Surrogate-model predictions

ML-predicted DFT-HSE06 run on diamond cubic Si, Sc–Zn defect pair (Sc_Si–Zn_Si) (remark: shallow levels aren't counted) finished: transition level above valence band (+1/0) = 0.12 eV